ML-HSE06 gives a-S50Ga24As13Si13 (remark: a learned potential made the glass) an estimated gap without tail states of 2.68 eV.
ML-r2SCAN predicts that a-La0.6Si0.4O1.24N0.31 (remark: a learned potential made the glass) has an estimated gap with tail states of 3.33 eV.